Estimated by a model fitted to DFT

## GaAs, Mg-N pair (Mg<sub>Ga</sub>–N<sub>i</sub>)
estimated HSE06 results
pairing energy (n-type limit, E<sub>F</sub> = E<sub>c</sub>, energy cost of separating the pair): -0.06 eV

## rutile TiO<sub>2</sub>, C-Nb pair (C<sub>O</sub>–Nb<sub>Ti</sub>)
estimated HSE06 results
pairing energy (C<sub>O</sub><sup>6+</sup> + Nb<sub>Ti</sub><sup>1+</sup> → (C<sub>O</sub>-Nb<sub>Ti</sub>)<sup>7+</sup>, energy cost of separating the pair): -0.09 eV